# ML estimates for known or invented materials (not first-principles results)

We ran ML-r2SCAN with hybrid band edges on a-In0.8Ge0.2O1.6 on GaN (remark: a learned potential made the glass; this method failed a lab check) and found that its conduction band step from GaN to In0.8Ge0.2O1.6 is -1.25 eV.